1. SrCoMnN$_2$ (P422): ML-r²SCAN absolute DOS spin polarization at E$_F$ 2.2 %
2. HoBe$_2$Rh$_5$Au$_3$ (P422): ML-r²SCAN density of states at the Fermi level with spin-orbit coupling 0.69 per eV per atom
3. SrP$_2$N$_4$ (Cc): ML-r²SCAN magnitude of the hydrostatic piezoelectric strain constant 6.47 pC/N
4. Hf9In5Bi3Se3N3 (Pmm2): ML-r2SCAN+rVV10 magnetic moment per atom 0.000 Bohr magnetons per atom
5. Ca$_2$AuIr$_3$Ga$_4$ (Pmm2): ML-r²SCAN total density of states (TDOS) at E$_F$ 0.385 per eV per atom
6. TaAg (P4/nmm): ML-r²SCAN specific heat capacity at constant volume c$_V$ (T = 298 K) 0.166 J/(g K)
7. Ta$_3$MnCo$_3$S$_{14}$ (P3m1): ML-r²SCAN T$_D$ derived from the average phonon frequency 477 K
8. Cs$_3$Cu$_2$PdF$_9$ (Pm): ML-r²SCAN electron effective mass along the c axis 6.9 mₑ
9. In$_{0.1875}$Al$_{0.1875}$Ga$_{0.625}$As/GaAs interface, pseudomorphic on Ge(110): ML-HSE06 + SOC estimated band gap of GaAs 1.31 eV
10. CaY$_{12}$In$_3$Pt$_{10}$Au$_3$ (Amm2): ML-r²SCAN percentage of solar radiation absorbed by an opaque slab 43.6 %
11. Ba$_6$Si$_5$O (10$\bar{1}$4) surface (R$\bar{3}$c): ML-r²SCAN azimuthally averaged tensile surface stress 0.54 N/m
12. CuB₂C₂ (Cmce), Cᵢ: ML-HSE (remark: further charges may be stable) (+1/0) defect level below the bottom of the conduction band 1.38 eV